A fitted model's guesses for known or invented materials:

[ML-r2SCAN+rVV10] P-3m1 Rb2PtC2(10-10) on F-43m GaSb(110) (remark: this method failed a lab check): interfacial work of separation = 0.28 J/m²